ML estimates for materials that may not exist.

When the Ge₀.₉₀₆₂₅Sn₀.₀₉₃₇₅–Si₀.₂₅Ge₀.₇₅ heterointerface, (001) orientation, at the in-plane lattice constant of Si₀.₈₇₅Ge₀.₁₂₅ is calculated with ML-HSE06 + SOC (remark: this method failed a lab check), the hole barrier from the first layer into the second is 0.5 eV.
When In0.25Al0.75As0.4375P0.5625/In0.1875Al0.0625Ga0.75As0.25P0.75 on GaAs(001) is calculated with ML-HSE06 + SOC (remark: this method failed a lab check), the hole barrier from the first layer into the second is -0.3 eV.
When In0.125Ga0.875As/Al0.8125Ga0.1875As on GaAs(110) is calculated with ML-HSE06 + SOC (remark: this method failed a lab check), the hole barrier from the first layer into the second is 0.5 eV.
We ran ML-HSE06 + SOC on the Si–In₀.₆₂₅Al₀.₁₈₇₅Ga₀.₁₈₇₅As₀.₇₅Sb₀.₂₅ heterointerface, (001) orientation, at the in-plane lattice constant of GaAs (remark: this method failed a lab check) and found that its hole barrier from the first layer into the second is -0.6 eV.
When the Al₀.₁₂₅Ga₀.₈₇₅N–In₀.₁₈₇₅Ga₀.₈₁₂₅N heterointerface, (101̄0) orientation, at the in-plane lattice constant of In₀.₁₂₅Ga₀.₈₇₅N is calculated with ML-HSE06 + SOC (remark: this method failed a lab check), the hole barrier from the first layer into the second is -0.1 eV.
When the GaSb–GaSb heterointerface, (001) orientation, at the in-plane lattice constant of Al₀.₁₈₇₅Ga₀.₈₁₂₅Sb is calculated with ML-HSE06 + SOC (remark: this method failed a lab check), the hole barrier from the first layer into the second is 0.0 eV.
We ran ML-HSE06 + SOC on Ge0.9375Sn0.0625/In0.4375Al0.5625As0.5Sb0.5 on GaAs(001) (remark: this method failed a lab check) and found that its hole barrier from the first layer into the second is 0.2 eV.
We ran ML-HSE06 + SOC on the In₀.₀₆₂₅Ga₀.₉₃₇₅N–Al₀.₈₇₅Ga₀.₁₂₅N heterointerface, (0001) orientation, at the in-plane lattice constant of GaN (remark: this method failed a lab check) and found that its hole barrier from the first layer into the second is 0.6 eV.
When the Al₀.₂₅Ga₀.₇₅As–AlAs heterointerface, (110) orientation, at the in-plane lattice constant of InP is calculated with ML-HSE06 + SOC (remark: this method failed a lab check), the hole barrier from the first layer into the second is 0.4 eV.
We ran ML-HSE06 + SOC on the GaSb–Hg₀.₃₇₅Mg₀.₆₂₅S₀.₀₆₂₅Te₀.₉₃₇₅ heterointerface, (001) orientation, at the in-plane lattice constant of In₀.₈₇₅Ga₀.₁₂₅Sb (remark: this method failed a lab check) and found that its hole barrier from the first layer into the second is 1.0 eV.
When the In₀.₅Al₀.₁₈₇₅Ga₀.₃₁₂₅As–In₀.₀₆₂₅Al₀.₉₃₇₅As heterointerface, (001) orientation, at the in-plane lattice constant of Zn₀.₁₂₅Cd₀.₈₇₅Se is calculated with ML-HSE06 + SOC (remark: this method failed a lab check), the hole barrier from the first layer into the second is 0.2 eV.
When the Zn₀.₈₇₅Mg₀.₁₂₅S₀.₆₈₇₅Se₀.₂₅Te₀.₀₆₂₅–MgS₀.₈₁₂₅Se₀.₁₂₅Te₀.₀₆₂₅ heterointerface, (001) orientation, at the in-plane lattice constant of GaAs is calculated with ML-HSE06 + SOC (remark: this method failed a lab check), the hole barrier from the first layer into the second is 0.6 eV.